ML-r2SCAN+rVV10 gives InSnO2F (space group P4mm) a hole effective mass mh* of 1.35 m_0. ML-HSE06 gives Si₀.₃₉Mg₀.₃₇Sr₀.₂₄O₁.₀₁N₀.₂₅ glass (remark: a learned potential made the glass) an estimated gap with tail states of 3.95 eV. ML-r²SCAN gives the (0001) face of Bi₂Mg₂Be (space group P3̄m1) an ionization energy of 3.98 eV. ML-PBEsol predicts that MnTi₁₅P₁₃ (space group R3m) has a formation energy from the elements of -1.22 eV/atom. ML-r²SCAN predicts that Bi₂Pd₅Y (space group I4/mmm) has a bare plasma frequency ωpl of 3.88 eV. ML-r2SCAN+U predicts that the (101̄) face of Sn₂Te₃O₈ (space group C2/c) has an ionization energy of 5.60 eV. ML-RPBE gives the (131) face of SnPtSc₄O (space group Cmcm) a RPBE adsorption energy of O of -3.05 eV. ML-r²SCAN predicts that the Cu/SiO₂ interface (remark: a learned potential made the glass; this method failed a lab check) has an effective work function (EWF) of 4.12 eV. ML-RPBE predicts that the (210) surface of Ga2SbP (space group Pna21) has a RPBE adsorption energy of N of 1.28 eV. ML-r²SCAN predicts that Ga₃PtMg₃Si₂ (space group I4̄2m) has a room-temperature resistivity of 23.1 μΩ cm. ML-r2SCAN+rVV10 with HSE06 band edges predicts that RuAl(110) on top of ZrO2-terminated BaZrO₃(001) has an n-SBH of 1.72 eV. ML-r²SCAN gives TlGaP4O12 (space group C2/m) (at 300 K) a lattice thermal conductivity κ_pure of isotopically pure material of 0.89 W m-1 K-1.